A fitted model's guesses for known or invented materials (not simulated directly)

Ge$_6$W$_8$Mo$_3$As$_6$Te$_5$Se$_2$S$_{15}$ in P3 | ML-HSE06 | estimated band-gap energy 0.88 eV